Properties predicted by machine learning for materials that may not exist.

When monoclinic In2TeO6 (C2/m) (300 K) is calculated with ML-r2SCAN+U, the percentage contribution of tunneling to thermal conductivity is 1.9. We ran ML-r2SCAN+U on rhombohedral GeMn(SO4)2 (R-3) (300 K) and found that its percentage contribution of tunneling to thermal conductivity is 12.6. When monoclinic Ba2Hf4O9F2 (C2/m) (300 K) is calculated with ML-DFT (r2SCAN), the percentage contribution of tunneling to thermal conductivity is 13.8. We ran ML-r2SCAN+U on Mg3Zn2Fe13Ge3O30 (Pnma) (at 300 K) and found that its percentage contribution of tunneling to thermal conductivity is 11.6.